Machine-learning estimates, not calculations

zinc-blende ZnS, Si_i migration, net charge 0 / estimated DFT-r2SCAN / migration barrier 0.78 eV
β-Ga2O3, W_i migration, triply positive / estimated DFT-r2SCAN / migration barrier 1.43 eV
HfO2 (space group P21/c), Mg migration by the interstitial mechanism, monoclinic, charge 0 / estimated DFT-r2SCAN / migration barrier 2.35 eV
Al2O3 (space group C2/m), Ag migration by the interstitial mechanism, θ-phase, charge +2 / surrogate DFT-r2SCAN / migration barrier 0.53 eV